Estimates, from a fitted model

Columns: ML-estimated isotropic shear modulus [GPa]; ML-estimated bulk modulus [GPa]; ML-estimated thermal conductivity [W/(m K)]; ML-estimated Debye temperature θ_D [K]; ML-estimated enthalpy of formation [eV per atom]
Ti3Si0.88Ge0.12C2 | 140 183 36.3 775 -0.90
Ba0.92Ni4Sb4.1Ge7.9 | 51 97 16.3 325 -0.29
Al5S8 | 53 99 4.20 512 -1.32
TlAlBr4 | 4.92 10.9 0.411 108 -1.26
Pm-3n Ti3Zn | 63 115 11.8 424 -0.16
Y3FeCo5 | 40.5 108 10.0 299 -0.22
Fm-3m Pt0.9Rh0.1 | 69 272 52 242 0.02
HfC2 | 127 216 28.1 511 -0.48